# Machine-learning estimates for possibly hypothetical materials (not first-principles results)

CaMnAl4CO3(PO4)3(OH)5 (C2/m, #12) by ML-r2SCAN+U => estimated band-gap deformation potential dE_g/d ln V 2.20 eV
F6HgPt (P21, #4) by ML-DFT-r2SCAN => estimated band-gap deformation potential dE_g/d ln V -1.16 eV
Gd2O5Th (Pmma, #51) by ML-DFT-r2SCAN => estimated band-gap deformation potential dE_g/d ln V -0.01 eV
PbAgF5 (P-1) by ML-DFT-r2SCAN => estimated band-gap deformation potential dE_g/d ln V 0.91 eV
Cs4Hf3OsWO14 (P63mc) by ML-r2SCAN+U => estimated band-gap deformation potential dE_g/d ln V 0.31 eV
Na2Rb2S4Si (P2/c, #13) by ML-DFT-r2SCAN => estimated band-gap deformation potential dE_g/d ln V -4.12 eV
Cu6O8Ru (Pbcn, #60) by ML-r2SCAN+U => estimated band-gap deformation potential dE_g/d ln V -0.24 eV
Ba5SnTe6 (C2/m, #12) by ML-r2SCAN+rVV10 => estimated band-gap deformation potential dE_g/d ln V 3.05 eV
CsInP (C2/m, #12) by ML-r2SCAN+rVV10 => estimated band-gap deformation potential dE_g/d ln V -2.03 eV
Mg3MnO4 (R-3m) by ML-r2SCAN+U => estimated band-gap deformation potential dE_g/d ln V -4.59 eV
Ba2F16MgRa2Zn (R3m, #160) by ML-DFT-r2SCAN => estimated band-gap deformation potential dE_g/d ln V 0.82 eV
ScCu2O4 (C2/c) by ML-DFT-r2SCAN => estimated band-gap deformation potential dE_g/d ln V 0.86 eV
Ag3BiS6Sc2 (P-1, #2) by ML-DFT-r2SCAN => estimated band-gap deformation potential dE_g/d ln V 2.56 eV
ZnHfN2 (P3m1) by ML-DFT-r2SCAN => estimated band-gap deformation potential dE_g/d ln V -0.30 eV
Mn2Sc3Sb(PO4)6 (P1) by ML-r2SCAN+U => estimated band-gap deformation potential dE_g/d ln V -1.08 eV
Rh2Se5Si (P-1, #2) by ML-r2SCAN+rVV10 => estimated band-gap deformation potential dE_g/d ln V 1.53 eV
CaMoO4 (Cmce, #64) by ML-DFT-r2SCAN => estimated band-gap deformation potential dE_g/d ln V 0.24 eV
C14H8Mn2MoN12 (P-1, #2) by ML-r2SCAN+rVV10 => estimated band-gap deformation potential dE_g/d ln V 3.78 eV
AgBaF6Sc (P42nm, #102) by ML-DFT-r2SCAN => estimated band-gap deformation potential dE_g/d ln V 1.01 eV
CaCl18Nb6Tl2 (Pbam, #55) by ML-DFT-r2SCAN => estimated band-gap deformation potential dE_g/d ln V 0.37 eV
ScMn6ZnO13 (P-1) by ML-r2SCAN+U => estimated band-gap deformation potential dE_g/d ln V 0.99 eV
OS3SeSr (Cmcm, #63) by ML-DFT-r2SCAN => estimated band-gap deformation potential dE_g/d ln V 1.50 eV
BaMnO9Si3 (P-6c2, #188) by ML-r2SCAN+U => estimated band-gap deformation potential dE_g/d ln V -6.97 eV
LiO10SiTa3 (R-3c, #167) by ML-DFT-r2SCAN => estimated band-gap deformation potential dE_g/d ln V -3.64 eV